Machine-learning estimates, not calculations

[ML-estimated r²SCAN+rVV10] YNi2(111)/Cs(111) interface: work of separation = 0.76 J/m²
[ML-estimated r²SCAN+rVV10] P63/mmc Zr(0001) on P42/mnm ZnF2(101) (remark: this method failed a lab check: work of separation): work of separation = 2.88 J/m²
[ML-estimated r²SCAN+rVV10] Th(100)/Ni2Si(100) interface: work of separation = 3.99 J/m²
[ML-estimated r²SCAN+rVV10] P63/mmc Ti3Al(10-10) on P-6m2 TaN(10-10): work of separation = 3.81 J/m²